Machine-learning estimates, not calculations

ML-r2SCAN gives N substituting Si and migrating via a Si vacancy in charge state +3 in SiC (space group P63mc) (4H) a diffusion barrier of 5.92 eV.